Estimates for ideal, clean interfaces

When the Ti(0001) [P6_3/mmc]/La(0001) [P6_3/mmc] interface is calculated with ML-r²SCAN+rVV10, the work per unit area to separate the interface into two free surfaces is 2.81 J/m^2.

When the YbIn(110) [Pm-3m]/Cr(111) [Im-3m] interface is calculated with ML-r²SCAN+rVV10, the work per unit area to separate the interface into two free surfaces is 2.33 J/m^2.

When the PdHg(101) [P4/mmm]/Ru(10-11) [P6_3/mmc] interface is calculated with ML-r²SCAN+rVV10, the work per unit area to separate the interface into two free surfaces is 3.32 J/m^2.

We ran ML-r²SCAN+rVV10 on the PrCd(110) [Pm-3m]/W5Si3(110) [I4/mcm] interface and found that its work per unit area to separate the interface into two free surfaces is 2.79 J/m^2.